# Approximate values from a learned model for known or invented materials

an ML model of a learned potential gives amorphous S27Te73 a mass density of 5.17 g/cm^3.
ML-DFT-r2SCAN predicts that the (100) surface of SrBiSb (P21/m) has a γ_surf of 0.40 J/m2.